Machine-learning estimates, not calculations

Calculations on Ga on Al's site next to Ta on Al's site in alpha-Al2O3 [R-3c] with estimated HSE06 yield a binding energy (positive if they attract) (between neutral defects) of 0.23 eV.
With estimated HSE06, we obtain for Zn incorporated on the B sublattice next to Li incorporated on the B sublattice in h-boron nitride a binding energy (positive if they attract) (Li_B(0) + Zn_B(-1) → Li_B–Zn_B(-1)) of 1.24 eV.
With ML-estimated HSE06, we obtain for the O(i)–Ni(i) pair in m-hafnium dioxide (remark: shallow levels aren't counted) a transition level above valence band (0/-1) of 2.89 eV.
Calculations on the N(Si)–F(C) pair in 4H-carborundum [P6_3mc, #186] with estimated HSE06 yield a binding energy (positive if they attract) (F_C(+1) + N_Si(0) → F_C–N_Si(+1)) of 2.67 eV.
Calculations on the K(i)–Si(N) pair in beta-trisilicon tetranitride [P6_3/m, #176] with ML-HSE06 yield a binding energy (positive if they attract) (Si_N(-1) + K_i(+1) → Si_N–K_i(0)) of 1.04 eV.
Calculations on the In(Zr)–Ga(Hf) pair in monoclinic hafnium zirconate [Pc, #7] (an ordered alloy) with estimated HSE06 yield a binding energy (positive if they attract) (between neutral defects) of 0.81 eV.
Calculations on N on O's site next to interstitial Mn in bixbyite In2O3 [Ia-3] with estimated HSE06 (remark: shallow levels aren't counted) yield a transition level above valence band (+1/0) of 2.48 eV.
With ML-predicted HSE06, we obtain for the Na(i)–Mg(Si) pair in low quartz (silicon(IV) oxide) a binding energy (positive if they attract) (between neutral defects) of 6.93 eV.
With ML-estimated r2SCAN, we obtain for Pt migration by the interstitial mechanism in YOF [R-3m] (rhombohedral, charge 0) a migration barrier of 1.36 eV.
With ML-HSE06, we obtain for the Be(i)–Nb(Zr) pair in monoclinic zirconium oxide [P2_1/c, #14] a binding energy (positive if they attract) (Nb_Zr(+1) + Be_i(+2) → Nb_Zr–Be_i(+3)) of -0.2 eV.
Calculations on interstitial vanadium complexed with substitutional antimony in c-elemental silicon with ML-predicted HSE06 yield a binding energy (positive if they attract) (Fermi level at the conduction band's bottom) of 0.34 eV.
With surrogate HSE06, we obtain for the P(N)–Mn(Al) pair in wurtzite aluminium nitride (remark: shallow levels aren't counted) a transition level above valence band (+1/0) of 1.55 eV.